Estimated by a model fitted to DFT

## GaAs (gallium arsenide), interstitial vanadium adjacent to a silicon atom occupying a gallium lattice site
ML-predicted hybrid DFT (HSE06) results
remark: shallow levels aren't counted
transition level above valence band (+1/0): 1.22 eV

## HfSiO4 (I41/amd), Sc on Si's site next to Sc on Si's site
ML-hybrid DFT (HSE06) results
remark: shallow levels aren't counted
transition level above valence band (+1/0): 0.54 eV

## 4H-silicon carbide, nitrogen–boron defect pair (N_Si–B_C)
ML-estimated hybrid DFT (HSE06) results
remark: shallow levels aren't counted
transition level above valence band (+1/0): 0.22 eV

## monoclinic hafnium oxide (P21/c), niobium–fluorine defect pair (Nb_Hf–F_O)
estimated hybrid DFT (HSE06) results
remark: shallow levels aren't counted
transition level above valence band (0/-2): 5.67 eV

## monoclinic ZrO2 (P21/c), C on O's site next to interstitial Mn
estimated hybrid DFT (HSE06) results
remark: shallow levels aren't counted
transition level above valence band (-1/-2): 4.53 eV

## hexagonal La2O3 (P-3m1), C on O's site next to W on La's site
surrogate hybrid DFT (HSE06) results
remark: shallow levels aren't counted
transition level above valence band (+3/+2): 2.67 eV

## zinc-blende SiGe, vacancy–indium defect pair (V_Si–In_Ge), chemically ordered alloy
ML-predicted hybrid DFT (HSE06) results
remark: shallow levels aren't counted
transition level above valence band (+1/0): 0.09 eV

## rutile (titanium dioxide), interstitial vanadium adjacent to interstitial hydrogen
surrogate hybrid DFT (HSE06) results
remark: shallow levels aren't counted
transition level above valence band (+1/0): 3.12 eV